Learned estimates of DFT results for possibly hypothetical materials (not simulated directly):

1. amorphous B38Sb34S22Ga6: ML-r²SCAN+rVV10 (remark: a learned potential made the glass) mass per unit volume 4.55 g/cm³
2. amorphous Fe69B22Nb9: ML-r2SCAN meta-GGA (remark: a learned potential made the glass) mass per unit volume 7.47 g/cm³
3. amorphous As10Ge9Te67Se14: ML-r²SCAN+rVV10 (remark: a learned potential made the glass) mass per unit volume 5.34 g/cm³
4. amorphous Se55Ge23S22: ML-r²SCAN+rVV10 (remark: a learned potential made the glass) mass per unit volume 3.68 g/cm³
5. amorphous Se71Zn20Ga5S4: ML-r²SCAN+rVV10 (remark: a learned potential made the glass) mass per unit volume 4.45 g/cm³
6. amorphous MgO-ZrO2 (molar ratio 59:41): ML-r²SCAN+rVV10 (remark: a learned potential made the glass) mass per unit volume 4.28 g/cm³
7. amorphous Se39Te35Ge26: ML-r²SCAN+rVV10 (remark: a learned potential made the glass) mass per unit volume 4.79 g/cm³
8. amorphous Si68Zn26N6 oxide: ML-r²SCAN+rVV10 (remark: a learned potential made the glass) mass per unit volume 2.86 g/cm³
9. amorphous ZnO-TeO2 (molar ratio 52:48): ML-r²SCAN+rVV10 (remark: a learned potential made the glass) mass per unit volume 5.53 g/cm³
10. amorphous S68Se27As5: ML-r²SCAN+rVV10 (remark: a learned potential made the glass) mass per unit volume 2.72 g/cm³
11. amorphous Al–Ba–La–O–N (22.5 at.% Al, 21.6 at.% Ba, 2.8 at.% La, 39.8 at.% O and 13.3 at.% N): ML-r²SCAN+rVV10 (remark: a learned potential made the glass) mass per unit volume 4.69 g/cm³
12. amorphous Fe53B30Cu17: ML-r2SCAN meta-GGA (remark: a learned potential made the glass) mass per unit volume 7.33 g/cm³
13. amorphous Si0.84Ta0.16ON0.72: ML-r²SCAN+rVV10 (remark: a learned potential made the glass) mass per unit volume 3.83 g/cm³
14. amorphous Ca46Ge24As17Se13: ML-r²SCAN+rVV10 (remark: a learned potential made the glass) mass per unit volume 3.62 g/cm³
15. amorphous Ta2O5-Bi2O3-TiO2 (molar ratio 50:28.6:21.4): ML-r²SCAN+rVV10 (remark: a learned potential made the glass) mass per unit volume 7.76 g/cm³
16. amorphous B82P18: ML-r2SCAN meta-GGA (remark: a learned potential made the glass) mass per unit volume 4.41 g/cm³
17. amorphous As57Ge26Te17: ML-r²SCAN+rVV10 (remark: a learned potential made the glass) mass per unit volume 5.10 g/cm³
18. amorphous Zr0.8Hf0.12La0.08O1.73N0.15: ML-r²SCAN+rVV10 (remark: a learned potential made the glass) mass per unit volume 6.07 g/cm³
19. amorphous Co56B22Hf17Cr5: ML-r2SCAN meta-GGA (remark: a learned potential made the glass) mass per unit volume 10.01 g/cm³
20. amorphous Te64S29Sb7: ML-r²SCAN+rVV10 (remark: a learned potential made the glass) mass per unit volume 5.03 g/cm³
21. amorphous Sb66As34: ML-r²SCAN+rVV10 (remark: a learned potential made the glass) mass per unit volume 5.91 g/cm³
22. amorphous HfO2-ZnO-Nb2O5 (molar ratio 54:40.2:5.8): ML-r²SCAN+rVV10 (remark: a learned potential made the glass) mass per unit volume 7.80 g/cm³
23. amorphous W72Zr21Ta7: ML-r2SCAN meta-GGA (remark: a learned potential made the glass) mass per unit volume 15.15 g/cm³
24. amorphous As27Nb32Te41: ML-r²SCAN+rVV10 (remark: a learned potential made the glass) mass per unit volume 5.84 g/cm³